Machine-learning estimates, not calculations

ML-predicted HSE06 run on baddeleyite-type HfO2, As on the Hf sublattice and the H_i defect on neighbouring sites finished: association energy for As_Hf(-1) + H_i(+1) → As_Hf–H_i(0) = 0.86 eV
ML-predicted HSE06 run on 4H-SiC (space group P63mc), complex of aluminum at a carbon site and chlorine at a carbon site finished: charge-neutral pair binding energy = 2.04 eV